These calculated values have been blurred a little, so none is exact.

Entry for the tetragonal SrMoO₄(001)/cubic ZnS(100) interface: approximate r2SCAN+rVV10 with HSE06 band edges valence band step from ZnS to SrMoO₄ = about -2.92 eV.
Applied to Pnma YScO3(100) on Pnma GeSe(001), approximate r2SCAN+rVV10 with HSE06 band edges gives the valence band step from GeSe to YScO₃ as about -2.4 eV.
The valence band step from CaTe to BaHBr for the PbFCl-type BaHBr(001)/cubic CaTe(100) interface, according to approximate r2SCAN+rVV10 with HSE06 band edges, is about -2.00 eV.
[approximate r2SCAN+rVV10 with HSE06 band edges] The valence band step from Pb₃O₄ to RbCl for the cubic RbCl(100)/orthorhombic Pb₃O₄(100) interface is -1.16 eV.
With approximate r2SCAN+rVV10 with HSE06 band edges, the valence band step from OsAs₂ to LaAlO₃ for the cubic LaAlO₃(110)/orthorhombic OsAs₂(010) interface is -1.78 eV.
Approximate r2SCAN+rVV10 with HSE06 band edges valence band step from Ca₃BiN to BaTiO₃ for the rhombohedral BaTiO₃(11-20)/cubic Ca₃BiN(110) interface: about -3.55 eV.
For the valence band step from MoSe₂ to WSe₂ for P63/mmc WSe2(0001) on P63/mmc MoSe2(0001), the approximate r2SCAN+rVV10 with HSE06 band edges value is about 0.3 eV.
We report the approximate r2SCAN+rVV10 with HSE06 band edges valence band step from ThSiO₄ to InOF for the orthorhombic InOF(011)/α-ThSiO₄(100) interface as about 0.66 eV.
The valence band step from ZnO to BP for the cubic BP(111)B/hexagonal ZnO(0001)A interface, according to approximate r2SCAN+rVV10 with HSE06 band edges, is about 2.17 eV.
